Estimated by a model fitted to DFT

{"formula": "Hf0.5Zr0.5O2 in hafnia's polar orthorhombic form, with Hf and Zr in alternate (001) planes", "case": "Al_Hf-F_i pair", "xc": "ML-predicted HSE06", "binding energy (positive if they attract) (Fermi level at mid-gap) [eV]": 0.2}
{"formula": "θ-Al2O3", "case": "-1 state of I(i)", "xc": "ML-HSE06", "activation energy for migration [eV]": 1.09}
{"formula": "monoclinic ZrO2", "case": "diffusing Ni interstitials in charge state +1", "xc": "estimated HSE06", "hopping barrier for long-range diffusion [eV]": 2.46}
{"formula": "silicon", "case": "nearest-neighbor pair of interstitial iron and substitutional phosphorus on the silicon sublattice", "xc": "ML-estimated HSE06", "pair binding energy at total charge +2 [eV]": -0.47}
{"formula": "α-quartz SiO2", "case": "Ba_Si-Na_i pair", "xc": "estimated HSE06", "binding energy (positive if they attract) (Ba_Si(-1) + Na_i(+1) → Ba_Si–Na_i(0)) [eV]": 1.92}
{"formula": "monoclinic HfO2", "case": "complex of I on the O site and Lu substituting for Hf", "xc": "ML-HSE06", "remark": "shallow levels aren't counted", "ε(+6/+4) − E_V [eV]": 0.46}
{"formula": "4H-SiC", "case": "substitutional Mg on the Si sublattice next to a Cu interstitial", "xc": "surrogate HSE06", "remark": "shallow levels aren't counted", "transition level for +1/0 relative to the VBM [eV]": 0.29}
{"formula": "wurtzite AlN", "case": "Sc_Al-Sn_Al complex", "xc": "estimated HSE06", "binding energy of the complex formed via Sc_Al(0) + Sn_Al(-1) → Sc_Al–Sn_Al(-1) [eV]": 0.31}
{"formula": "orthorhombic YF3", "case": "Br(i) in the +3 charge state", "xc": "estimated r2SCAN", "energy barrier for diffusion (excluding formation) [eV]": 1.59}
{"formula": "bulk hexagonal BN", "case": "substitutional As on the B sublattice next to Be at a B site", "xc": "ML-estimated HSE06", "stabilization energy of the pair in As_B(0) + Be_B(-1) → As_B–Be_B(-1) [eV]": 0.26}
{"formula": "β-Ga2O3", "case": "first-neighbour pair formed by an extra C atom between lattice sites and Zn on the Ga sublattice", "xc": "ML-estimated HSE06", "remark": "shallow levels aren't counted", "+1/0 ionization level above the VBM [eV]": 2.93}
{"formula": "hafnon, HfSiO4", "case": "nearest-neighbor pair of substitutional potassium on the silicon sublattice and gallium in place of one silicon atom", "xc": "ML-estimated HSE06", "neutral binding energy [eV]": 1.38}